Machine-learning estimates, not calculations

- 2H-tungsten diselenide, sodium in an interstitial position paired with beryllium in an interstitial position: ML-estimated HSE06 hybrid DFT binding energy E_b (energy released on pairing) for neutral pair from neutral constituents 0.24 eV
- baddeleyite-type hafnium oxide, chromium in an interstitial position paired with a vacancy on the hafnium sublattice: ML-predicted HSE06 hybrid DFT (remark: shallow levels aren't counted) (0/-) CTL above the VBM 1.98 eV
- rutile tin dioxide (space group No. 136), copper in an interstitial position paired with chlorine in an interstitial position: surrogate HSE06 hybrid DFT binding energy E_b (energy released on pairing) for (Cl_i-Cu_i)^{••} formed from Cl_i^{•} + Cu_i^{•} 0.07 eV
- diamond-cubic germanium (space group No. 227), nitrogen in an interstitial position paired with an antimony substitutional: estimated HSE06 hybrid DFT (remark: shallow levels aren't counted) (+/0) CTL above the VBM 0.19 eV
- baddeleyite (zirconia), titanium replacing zirconium paired with copper replacing zirconium: surrogate HSE06 hybrid DFT (remark: shallow levels aren't counted) (-/2-) CTL above the VBM 1.99 eV
- β-gallium oxide (space group No. 12), lithium in an interstitial position paired with fluorine replacing oxygen: ML-estimated HSE06 hybrid DFT binding energy E_b (energy released on pairing) for (F_O-Li_i)^{••} formed from F_O^{•} + Li_i^{•} -0.39 eV
- molybdenite (molybdenum disulfide) (space group No. 194), sodium in an interstitial position paired with lithium in an interstitial position: ML-predicted HSE06 hybrid DFT binding energy E_b (energy released on pairing) for (Li_i-Na_i)^{••} formed from Li_i^{•} + Na_i^{•} -0.35 eV
- diamond-cubic carbon (space group No. 227), rhenium hopping between interstitial positions, q = +1: ML-estimated r2SCAN meta-GGA migration barrier 3.62 eV
- rhombohedral LaAlO3 (space group R-3c), La on Al's site next to interstitial Co: ML-estimated HSE06 hybrid DFT (remark: shallow levels aren't counted) (4+/3+) CTL above the VBM 0.14 eV
- 4H-SiC (space group P63mc), Sc on Si's site next to Se on Si's site: estimated HSE06 hybrid DFT binding energy E_b (energy released on pairing) for neutral pair from neutral constituents 2.42 eV
- zinc-blende GaSb (space group F-43m), Mo on Ga's site next to P on Ga's site: ML-estimated HSE06 hybrid DFT (remark: shallow levels aren't counted) (+/0) CTL above the VBM 0.53 eV
- zinc-blende ZnS (space group F-43m), Zr on Zn's site next to a vacancy of Zn: ML-predicted HSE06 hybrid DFT binding energy E_b (energy released on pairing) for neutral pair from neutral constituents 4.64 eV
- wurtzite beryllium oxide, vacancy on the oxygen sublattice paired with sodium replacing beryllium: estimated HSE06 hybrid DFT (remark: shallow levels aren't counted) (-/2-) CTL below the CBM 0.69 eV
- c-silicon, sodium in an interstitial position paired with a monovacancy: surrogate HSE06 hybrid DFT (remark: shallow levels aren't counted) (+/0) CTL above the VBM 0.23 eV
- bixbyite In2O3 (space group Ia-3), P on O's site next to Zn on In's site: ML-estimated HSE06 hybrid DFT (remark: shallow levels aren't counted) (4+/2+) CTL above the VBM 1.79 eV
- hexagonal gallium nitride, carbon in an interstitial position paired with aluminum replacing gallium: ML-HSE06 hybrid DFT (remark: shallow levels aren't counted) (+/0) CTL above the VBM 1.84 eV